# A fitted model's guesses for possibly hypothetical materials

1. glassy NiGeSe (atomic ratio Ni:Ge:Se = 5:22:73): ML-r²SCAN (remark: a learned potential made the glass) static dielectric constant 8.1
2. amorphous Si43Al37Li20 oxide: ML-r²SCAN (remark: a learned potential made the glass) static dielectric constant 6.00
3. amorphous Sn39Ni36Hf17Al8 oxide: ML-r²SCAN (remark: a learned potential made the glass) static dielectric constant 14.6
4. amorphous Ni60Fe32P8 oxide: ML-r²SCAN (remark: a learned potential made the glass) static dielectric constant 12.0
5. glassy Ta–Ti–Ba–O (23.3 at.% Ta, 5.4 at.% Ti, 1.2 at.% Ba and 70.1 at.% O): ML-r²SCAN (remark: a learned potential made the glass) static dielectric constant 20.5
6. amorphous Si60Ge33Li7 oxide: ML-r²SCAN (remark: a learned potential made the glass) static dielectric constant 4.76
7. glassy In–Si–Ga–O (25.2 at.% In, 9.2 at.% Si, 3.8 at.% Ga and 61.8 at.% O): ML-r²SCAN (remark: a learned potential made the glass) static dielectric constant 12.5
8. amorphous Si70C15H10O5 at 2.462 g/cm³: ML-r²SCAN (remark: a learned potential made the glass) static dielectric constant 15.8